compound  space group  system  theory  remark  result
AlAs0.75Sb0.25/Hg0.5Zn0.5S0.3125Se0.6875 on InAs0.8125P0.1875(001)  -  -  ML-HSE06 + SOC  this method failed a lab check  Ec(Hg₀.₅Zn₀.₅S₀.₃₁₂₅Se₀.₆₈₇₅) - Ec(AlAs₀.₇₅Sb₀.₂₅) -1.00 eV
monolayer BiOBr on NbC(100)  -  -  ML-r2SCAN+rVV10 with HSE06 band edges  this method failed a lab check  φBn -0.55 eV
hexagonal TaB₂(101̄1)/chalcopyrite MgGeAs₂(100)  -  -  ML-r2SCAN+rVV10 with HSE06 band edges  this method failed a lab check  φBn 0.91 eV
GaN with an a-La₂Zr₂O₇ overlayer  -  -  ML-r2SCAN with hybrid band edges  a learned potential made the glass; this method failed a lab check  CBO (La₂Zr₂O₇ relative to GaN) 1.67 eV
amorphous As52S48  -  -  ML-r2SCAN with HSE06's shift  a learned potential made the glass; this method failed a lab check  predicted Tauc bandgap Eg 1.73 eV
bismuth orthotantalate  P2/c  Mo_Ta defect  ML-DFT-HSE06  further charges may be stable  (0/+1) CTL above the VBM 2.40 eV
Mg₁₆O₃₂PbTi₇  C2  at 300 K  ML-DFT-r2SCAN  -  lattice thermal conductivity without isotope scattering 8.4 W/m-K
amorphous Mg56Ir44 oxide  -  -  ML-r2SCAN with HSE06's shift  a learned potential made the glass; this method failed a lab check  predicted Tauc bandgap Eg 3.79 eV
CuAu5Bi4  I4  -  ML-DFT-r2SCAN  -  incompressibility 79 GPa
melt-quenched amorphous BZrAlON (22.5 at.% B, 12.9 at.% Zr, 6.2 at.% Al, 37.4 at.% O and 21 at.% N)  -  -  ML-r2SCAN+rVV10  a learned potential made the glass  gravimetric density 3.59 g cm⁻³
Ag₄BaCa₂Mg₂  I4₁/amd  -  ML-DFT-r2SCAN  -  E_form -0.23 eV atom⁻¹
Li₄S₈ScY₃  R3̄m  -  ML-DFT-r2SCAN  without LO-TO splitting  top zone-centre optical mode 345 cm^-1
AlOV₂ (0 0 1) surface  P4/mmm  -  ML-r2SCAN+rVV10  -  surface energy per unit area 1.90 J m⁻²
NiSi₉ (0001) surface  R3̄m  -  ML-RPBE  -  ΔE_H (RPBE) -0.49 eV
AuGeLu₂  Fm3̄m  -  ML-DFT-r2SCAN  -  predicted band-gap energy 0.00 eV
AlCuO₅Sr₂  Cmc2₁  -  ML-DFT-r2SCAN  without LO-TO splitting  top zone-centre optical mode 756 cm^-1
tetragonal CuMnAs(100) covered by tetragonal Mn₂Au(001)  -  -  ML-r2SCAN+rVV10  this method failed a lab check  ideal work of separation (W_sep) 2.63 J m⁻²
OPd₂Zr₄ (0 4 1) surface  Pbam  -  ML-DFT-r2SCAN  -  WF 3.66 eV
In0.1875Ga0.8125As/AlAs0.125P0.875 on GaAs0.8125P0.1875(001)  -  -  ML-HSE06 + SOC  this method failed a lab check  Ev(In₀.₁₈₇₅Ga₀.₈₁₂₅As) - Ev(AlAs₀.₁₂₅P₀.₈₇₅) 1.03 eV
Mg₅PdSc (1 0 2) surface  P4/mmm  -  ML-DFT-r2SCAN  -  WF 3.64 eV
Ac₂O₅Si  C2/c  -  ML-PBE0  -  optical dielectric constant 3.15
La₃Se₄ deposited on GaN(0001)  -  -  ML-DFT-r2SCAN  -  specific interfacial energy 1.52 J m⁻²
Ti-terminated Ti₂SnC(0001)/Al(001) interface  -  -  ML-r2SCAN+rVV10  this method failed a lab check  separation work 3.96 J m⁻²
GdIn (1 0 0) surface  Cmcm  -  ML-DFT-r2SCAN  -  WF 3.21 eV
potassium trifluoromagnesate  P6₃/mmc  Va_F defect  ML-DFT-HSE06  further charges may be stable  (-1/0) CTL above the VBM 8.55 eV
In0.375Al0.625Sb/In0.3125Al0.6875As on In0.875Al0.125P(001)  -  -  ML-HSE06 + SOC  this method failed a lab check  Ev(In₀.₃₇₅Al₀.₆₂₅Sb) - Ev(In₀.₃₁₂₅Al₀.₆₈₇₅As) 1.15 eV
Hg₂MgS₃  Cmc2₁  -  ML-DFT-HSE06  -  predicted band-gap energy 1.77 eV
P63/mmc Ti2AlC(0001) on P6/mmm AlB2(0001), fit 2  -  -  ML-r2SCAN+rVV10  this method failed a lab check  ideal work of separation (W_sep) 6.09 J m⁻²
PdSb2  Fm-3m  -  ML-DFT-r2SCAN  without LO-TO splitting  top zone-centre optical mode 160 cm^-1
B₂C₄Mg (1 1 0) surface  C2/c  -  ML-DFT-r2SCAN  -  ionization potential 3.92 eV
As₄HgZn  Pc  -  ML-DFT-HSE06  -  predicted band-gap energy 1.19 eV
trigonal SrMg₂N₂(101̄1)/rhombohedral NaErS₂(101̄4) heterojunction  -  -  ML-r2SCAN+rVV10 with HSE06 band edges  4f levels left out  Ev(SrMg₂N₂) - Ev(NaErS₂) 0.88 eV